Estimated by a model fitted to DFT

Q: What does ML-predicted HSE06 give for Hf on Ga's site next to a vacancy of Ga in wurtzite GaN?
A: The binding energy of the complex formed via Hf_Ga(+1) + v_Ga(-2) → Hf_Ga–v_Ga(-1) is 1.49 eV.

Q: What does ML-predicted HSE06 give for a nickel atom at an interstitial site beside phosphorus replacing a carbon atom in 4H-SiC?
A: The fixed-charge binding energy for P_C(+1) + Ni_i(+1) → P_C–Ni_i(+2) is -0.39 eV.